Estimated by a model fitted to DFT

m-HfO2, Te_O–Ti_Hf
functional: ML-hybrid DFT (HSE06)
remark: shallow levels aren't counted
transition level above valence band (+2/0): 2.06 eV